Calculated results with some random noise added

compound	space group	case	theory	remark	result
wurtzite GaN	P63mc	interstitial Be atom immediately neighbouring P on the N sublattice	approximate HSE06	the host may rearrange around P_N–Be_i(0)	ε(+2/0) referenced to the valence band edge 3.14 eV
bulk hexagonal BN	-	substitutional B on the N sublattice	approximate HSE06	B_N(+1) may not be converged	ε(+1/0) referenced to the valence band edge 1.13 eV
zircon, ZrSiO4	-	Y occupying one Zr site and one La atom in place of a host Zr atom side by side	approximate HSE06	-	binding energy (positive if they attract) (La_Zr(0) + Y_Zr(0) → La_Zr–Y_Zr(0)) 0.71 eV
zinc-blende GaP	-	N on P's site next to Te on P's site	approximate HSE06	the host may rearrange around N_P–Te_P(-1)	binding energy of the -1 complex 0.76 eV
HfO2	Pca21	vacancy-mediated fluorine diffusion, polar orthorhombic, on O's site, paired with a vacancy of O, charge +1	approximate r2SCAN	At the highest saddle the closed shell isn't the lowest electronic state; If the spin changes on the way, to 2 unpaired electrons, the barrier in r2SCAN could be as low as 2.42 eV; If the spin changes on the way, to 2 unpaired electrons, the barrier in HSE06 could be as low as 2.57 eV; In r2SCAN, in the smaller cell, this record's own spin lies at only 1.73 eV at the highest saddle of the path with 2 unpaired electrons	migration barrier (along [0 0 1]) 2.42 eV
α-Al2O3	-	Si atom occupying an Al site beside Cl on the O site	approximate HSE06	-	binding energy associated with Cl_O(+1) + Si_Al(+1) → Cl_O–Si_Al(+2) -0.51 eV
β-Ga2O3	-	Zr at a Ga site next to a vacancy on the Ga site	approximate HSE06	Zr_Ga–v_Ga can rearrange into a lower defect; the host may rearrange around v_Ga(-2); v_Ga can rearrange into a lower defect	binding energy evaluated at mid-gap 1.45 eV
hexagonal La2O3	-	complex of a silicon atom occupying a lanthanum site and substitutional silicon on the lanthanum sublattice	approximate HSE06	-	reaction energy gain for Si_La(+1) + Si_La(+1) → Si_La–Si_La(+2) 0.01 eV
monoclinic ZrO2	P21/c	complex of C in place of one O atom and a C atom occupying an O site	approximate HSE06	C_O–C_O(+6) may not be converged; a level of C_O–C_O may be missing	pair binding energy at total charge +6 2.29 eV
In2O3	Ia-3	migration of interstitial Mn, bixbyite, charge +2, unpaired electrons: 5	approximate HSE06	-	migration enthalpy (in all three dimensions) 0.75 eV
MgO	Fm-3m	Br migration by the interstitial mechanism, rock-salt, charge +1	approximate HSE06	The lowest form's or the saddle's largest moves, in the smaller cell and then in HSE06, add up to over 0.8 Å, so HSE06's value is less sure	migration energy (in all three dimensions) 2.38 eV
silicon	-	S_Si-Te_Si pair	approximate HSE06	-	binding energy with the Fermi level at the conduction band's bottom 1.52 eV